Values estimated by a neural network for materials that may not exist:

ML-r2SCAN run on Ag2PS3 [P21/c], neutral Ag vacancy, Ag-rich finished: E_form = 0.78 eV
ML-r2SCAN run on Y5AsS4 [Immm], point defect v_S^{0}, S-rich finished: E_form = 4.55 eV
ML-r2SCAN+rVV10 run on Sr2AgHgSnSb [P3m1], point defect v_Sb^{0}, Sb-rich finished: E_form = 2.84 eV
ML-r2SCAN+U run on ZnAg2O4 [I41/amd], point defect v_Zn^{0}, Zn-rich finished: E_form = 5.83 eV
ML-r2SCAN run on InRh4 [I4/m], point defect v_Rh^{0}, Rh-rich finished: E_form = 1.09 eV
ML-r2SCAN run on Zr4CN3 [R-3m], point defect v_N^{0}, N-rich finished: E_form = 3.42 eV
ML-r2SCAN run on ZrTi3V3Si [Cmm2], point defect Va_V^{0}, V-rich finished: E_form = 1.87 eV
ML-r2SCAN+U run on La2CoPbO6 [R-3], point defect v_Co^{0}, Co-rich finished: E_form = 3.33 eV